compound; theory; remark; Schottky barrier Φn [eV]
1L tin disulfide contacted by HfSiS; ML-r2SCAN+rVV10 with HSE06 band edges; this method failed a lab check; 0.2
hexagonal zirconium (0001)/tetragonal silver indium sulfide (110); ML-r2SCAN+rVV10 with HSE06 band edges; this method failed a lab check; -0.1